Estimates, from a fitted model

For each compound: ML-estimated band gap [eV]; ML-estimated static dielectric constant; ML-estimated heat of formation [eV atom⁻¹]; ML-estimated modulus of rigidity [gigapascals]; ML-estimated highest optical phonon frequency [cm^-1]
BaIn2Se2S2 = 2.78, 10.8, -1.25, 17.3, 330
Rb₂Mn₁.₇Ni₂.₃O₈ = 0.87, 9.3, -1.62, 29.4, 714
CsSnCl₂.₉₁Br₀.₀₉ (Pm3̄m) = 2.69, 29.8, -1.61, 10.0, 116
Rb₂TaCu₀.₄Ni₀.₆Se₄ = 1.54, 8.2, -1.04, 9.6, 315
Sr₂CaWN₄ = 2.48, 13.9, -1.12, 43.5, 921
ZnY₂SnN₄ = 2.05, 15.4, -1.00, 58, 663
InLiZrTe₄ (Imma) = 0.58, 23.7, -0.85, 14.2, 273
Ag₂Ge₀.₈Si₀.₂S₃ = 2.16, 9.8, -0.34, 15.8, 517
Nb₂Te₂Cd₃Br₁₂ = 1.87, 11.6, -0.95, 9.4, 258
Sr₃Nd₄O₉ = 4.86, 23.7, -3.46, 53, 590
SmBSb₁.₈₈Ta₀.₁₂O₈ = 3.62, 11.8, -2.41, 52, 1123
NbS0.8188Te0.0712N = 1.16, 30.8, -1.05, 61, 710
Bi2Te1.67S1.33 = 0.21, 96, -0.24, 19.2, 208
BaCeTlS₃ = 2.12, 17.0, -1.94, 21.6, 286
N0.92S0.08 = 4.63, 4.06, 0.75, 4.20, 2534
Li₂BaV₄O₁₂ = 2.71, 9.9, -2.57, 25.3, 999
La₄ZrGe₂Se₁₂ = 1.28, 20.2, -1.56, 24.6, 279
Pb₀.₁₅Cr₀.₈₅SBr = 1.27, 11.1, -0.92, 18.3, 383
Cd₄BiS₂ = 0.72, 26.7, -0.33, 16.5, 260
Sm₂In₄TeO₈ = 2.37, 16.9, -2.41, 47.7, 624
KB₅CaO₉ = 4.85, 5.8, -2.78, 28.8, 1508
Ga₁.₅Al₀.₅AgS₃.₅ = 2.94, 8.9, -0.86, 23.3, 468
CuTi₀.₉₈Al₀.₀₂Se₂ = 0.65, 21.0, -0.88, 28.1, 314
Ga0.47Sb1.53Te0.3 = 0.44, 29.5, -0.16, 23.2, 202